Approximate values from a learned model for possibly hypothetical materials (not simulated directly):

Calculations on a film of orthorhombic scandium monosilicide (111) on cubic iron(110) with ML-r²SCAN+rVV10 (remark: this method failed a lab check) yield a work of separation W_sep of 3.7 J/m^2. With ML-r²SCAN+rVV10, we obtain for a film of rhombohedral antimony telluride (0001) on rhombohedral lanthanum aluminate (10-14), fit 3 (remark: this method failed a lab check) a work of separation W_sep of 0.4 J/m^2. With ML-r²SCAN+rVV10, we obtain for a film of hexagonal boron nitride (0001) on tetragonal germanium dioxide (101), fit 2 (remark: this method failed a lab check) a work of separation W_sep of 0.4 J/m^2. Calculations on a film of orthorhombic nickel germanide (001) on rhombohedral Bi2Te2S(0001) with ML-r²SCAN+rVV10 (remark: this method failed a lab check) yield a work of separation W_sep of 0.6 J/m^2. Calculations on Cmcm CrB(010) on I4/mcm Hf2Si(001) with ML-r²SCAN+rVV10 (remark: this method failed a lab check) yield a work of separation W_sep of 5.7 J/m^2. With ML-r²SCAN+rVV10, we obtain for Pm-3m NbIr3(100) on P63/mmc AgAlO2(10-10) (remark: this method failed a lab check) a work of separation W_sep of 2.3 J/m^2. With ML-r²SCAN+rVV10, we obtain for a film of α-Cr2O3(01-12) on L-Mg2NF(101), fit 2 (remark: this method failed a lab check) a work of separation W_sep of 1.7 J/m^2. With ML-r²SCAN+rVV10, we obtain for a film of bcc niobium(110) on tetragonal tantalum arsenide (001) (remark: this method failed a lab check) a work of separation W_sep of 4.9 J/m^2. With ML-r²SCAN+rVV10, we obtain for P-4m2 Ga2AsP(100) [zincblende (110)] on Fdd2 Au2O3(110), fit 2 (remark: this method failed a lab check) a work of separation W_sep of 3.2 J/m^2. With ML-r²SCAN+rVV10, we obtain for a film of tetragonal magnesium fluoride (110) on cubic cesium fluoride (100) (remark: this method failed a lab check) a work of separation W_sep of 0.5 J/m^2. Calculations on a film of tetragonal copper dialuminide (211) on cubic zinc selenide (110), fit 2 with ML-r²SCAN+rVV10 (remark: this method failed a lab check) yield a work of separation W_sep of 0.8 J/m^2. With ML-r²SCAN+rVV10, we obtain for a film of cubic magnesium germanide (110) on cubic calcium telluride (100) (remark: this method failed a lab check) a work of separation W_sep of 0.6 J/m^2.